# Predictions of a model fitted to DFT for materials that may not exist (not calculations)

formula & symmetry & method & electron density-of-states effective mass [m_0] \\
\hline
C$_{18}$H$_{24}$Pd$_{6}$CoS$_{4}$ & C2, #5 & ML-r²SCAN+rVV10 & 4.4 \\
C$_{6}$H$_{8}$CoO$_{4}$ & P2/c, #13 & ML-r²SCAN+rVV10 & 18.5 \\
CClF3 & P21/c & ML-r²SCAN+rVV10 & 4.4 \\
Ca$_{9}$Si$_{5}$ & R$\bar{3}$c, #167 & ML-DFT-r2SCAN & 1.17 \\
Rb$_{3}$ScV$_{2}$O$_{8}$ & P$\bar{3}$m1, #164 & ML-DFT-r2SCAN & 2.61 \\
YGa3N4 & Cm & ML-DFT-r2SCAN & 0.221 \\
In(NO$_{3}$)$_{3}$ & P2$_{1}$/c, #14 & ML-r²SCAN+rVV10 & 7.3 \\
Ba2LaNbO6 & R-3 & ML-DFT-r2SCAN & 2.14 \\